Predictions of a model fitted to DFT for materials that may not exist (not simulated directly).

When orthorhombic Cd₂AsP (space group P2₁2₁2₁, no. 19) is calculated with ML-HSE06, the estimated band gap is 0.88 eV.